Estimates, from a fitted model

Columns: ML-estimated lattice constant a [Å]; ML-estimated polycrystalline Young's modulus [GPa]; ML-estimated Debye temperature [kelvins]
ordered In0.25Ga0.25Al0.5 (P63/mmc), 4.337 50 240
RbBa (Fd-3m), 7.44 4.78 74.3
Sr4Cu3KNi3V7O28 (P63mc), 7.57 97 398
K0.53Cs0.47Cl (Fm-3m), 6.81 21.3 174
AuTl2Tb (P4/nmm), 6.98 73 166
Mg1.5Gd2.5As3 (I-43d), 8.11 104 276
Sr2Au7.72Ge1.28 (R-3c), 7.15 69 163
SrMgPF (P4/nmm), 4.172 90 414